Estimated by a model fitted to DFT

We ran estimated HSE06 on gallium-site molybdenum neighboring the gallium self-interstitial (Mo_Ga–Ga_i) in beta-Ga2O3 (C2/m, No. 12) and found that its complex binding energy (isolated defects minus complex) for neutral defects is 0.76 eV. When F on O's site next to interstitial Be in alpha-Al2O3 (R-3c) is calculated with estimated HSE06, the complex binding energy (isolated defects minus complex) for n-type limit, E_F = E_c is 1.32 eV. We ran ML-predicted HSE06 on As on O's site next to a vacancy of Zr in monoclinic ZrO2 (P21/c) and found that its complex binding energy (isolated defects minus complex) for neutral defects is 6.82 eV. We ran ML-estimated HSE06 on gallium-site barium neighboring arsenic-site silicon (Ba_Ga–Si_As) in ZB GaAs and found that its complex binding energy (isolated defects minus complex) for E_F = E_v + E_g/2 is -0.12 eV.